This document contains no calculations or measurements, only machine-learned estimates of what each named method would give. Some random noise has been added.

With the ML-predicted HSE06 functional, the binding energy (positive if they attract) (between neutral defects) for an As_O-Cr_Si pair in Si₂N₂O (Cmc2₁, No. 36) works out to 2.0 eV.
The predicted binding energy of the complex (> 0 is attractive) for neutral defects for the complex formed by Pd incorporated on the Ga sublattice and B incorporated on the Ga sublattice (Pd_Ga–B_Ga) in wurtzite gallium nitride (P6_3mc), using ML-predicted HSE06, is 1.5 eV.
Method: ML-predicted r2SCAN+rVV10; property: work of adhesion (energy per area to part the interface into relaxed surfaces, leaving the impurity where the energy is lower); structure: Pt(111) on In2O3(11-20) (corundum type) with H at 9.8 atoms per nm² trapped beneath the film (remark: this method failed a lab check: a work of adhesion's change between two substrates); value: 1.0 J/m2.
Density functional theory with ML-predicted r2SCAN puts the work of adhesion (energy per area to part the interface into relaxed surfaces, leaving the impurity where the energy is lower) for Ag(001) in contact with Sr-ended orthorhombic perovskite-type SrHfO3(010) across an interface containing 3.0 atoms/nm² of C (remark: not checked against measurements) at 0.1 J/m2.
Modelling fluorite-type CaF2(111) coated with Sn(100), with S at a coverage of 1.08 ML at the boundary (remark: not checked against measurements) with ML-predicted r2SCAN, one finds that the relaxed work of adhesion is 0.0 J/m2.
The predicted cluster binding energy (isolated neutral vacancy and dopants minus the neutral cluster) for a monovacancy with two As and two C substituted in its first shell in silicon-I, using ML-predicted HSE06, is 4.66 eV.
Checked the ML-predicted r2SCAN interface segregation energy for an interface between Ni2B and Si(001) containing one Al atom in an interstitial position (remark: an idealized interface) and got -2.0 eV.
For reference, the ML-predicted r2SCAN+rVV10 relaxed separation work (lower of the values for leaving the impurity on the film or on the substrate) for an overlayer of Al(111) on MgB-ended aluminium diboride-type MgB2(10-14) with S at an areal density of 3.9 nm^-2 at the buried interface (remark: this method has passed no lab check, and failed one on pairs that react) is 1.4 J/m2.
In the case of the W_i–As_Si center in zinc-blende Si0.5Ge0.5 (ordered alloy), the binding energy (positive if they attract) (between neutral defects) from ML-predicted HSE06 is -0.2 eV.
For B-ended CuAl2-type Mo2B(001) coated with W(110), with S at 13.1 atoms per nm² at the boundary (remark: not checked against measurements), the relaxed work of separation (impurity left on the energetically preferred surface) expected from ML-predicted r2SCAN is 1.60 J/m2.
